| formula | functional | remark | electron injection barrier [eV] |
|---|---|---|---|
| film of Au₃Cu on H-terminated diamond(100) | ML-r²SCAN with HSE06 band edges | this method failed a lab check | 4.91 |